Estimated by a model fitted to DFT

HfO2 in Pca21, Si migration by the interstitial mechanism, polar orthorhombic, charge +2 / ML-r2SCAN meta-GGA / migration barrier 1.81 eV